Formula, Space group, Case, Theory, Remark, Result
a-Al0.6Sc0.4O1.5/InGaAs2 heterojunction, -, -, ML-r2SCAN with hybrid band edges, a learned potential made the glass; this method failed a lab check, conduction band discontinuity (insulator relative to the semiconductor) 3.10 eV
tetragonal MgAs4(100)/cubic KTaO3(110), -, -, ML-r2SCAN+rVV10 with HSE06 band edges, -, valence band offset ΔEv (positive if lower in the substrate) 3.03 eV
orthorhombic MgGeN2(010)/trigonal Sb2Te(0001) stack, -, -, ML-r2SCAN+rVV10, this method failed a lab check, work per unit area to separate the interface into two free surfaces 0.54 J m-2
Tc2TiTa21Li7, R-3m, (0001) surface, ML-GGA-PBEsol, -, surface energy 0.89 J m-2
SnNi3FeCaAs4, P4mm, -, ML-HSE, -, predicted E_gap 0.00 eV
a-Zn0.53Ga0.47O1.23, -, -, ML-r²SCAN, a learned potential made the glass, DC dielectric constant 12.0
Ca6Y3Ga9Si4Ge2Pt3, P4mm, -, ML-r²SCAN, -, plasma energy ħω_p 3.24 eV
Pd2BiGa2Se2, P-6m2, -, ML-r2SCAN+rVV10, -, predicted E_gap 0.00 eV